Machine-learning estimates for materials that may not exist (not calculations)

Calculations on a (001)-oriented Al2 Ca1 Dy2 O10 Sb2 surface (space group P2$_1$, #4) with ML-r2SCAN meta-GGA yield a surface energy of 0.86 J/m².